Estimated by a model fitted to DFT

Ti interstitial with charge 0 in Ge (diamond-cubic) was studied in ML-estimated HSE06, where its migration barrier equals 1.22 eV.
Within ML-predicted HSE06, As on N's site next to interstitial Ni in wurtzite GaN (remark: shallow levels aren't counted) is found to have a thermodynamic +1/0 level above the valence band of 1.89 eV.